Surrogate-model predictions

[ML-r2SCAN+U] olivine lithium cobalt phosphate: hole mass = 6.2 m_e
[ML-HSE06] Sr₃SSn₂O₉ in C2/m: electronic permittivity = 3.93
[ML-r2SCAN] Hf2MnZn3 in P63/mmc: bulk modulus = 116 GPa
[ML-r2SCAN] NbAl2 in P63/mmc, (11-20) surface: surface energy = 1.56 J/m²